VPd<sub>3</sub> on a CdSe(0001) substrate / ML-r2SCAN with HSE06 band edges (remark: this method failed a lab check) / electron barrier: -0.18 eV
RuB<sub>2</sub> on a c-BN(001) substrate / ML-r2SCAN with HSE06 band edges (remark: this method failed a lab check) / electron barrier: 3.00 eV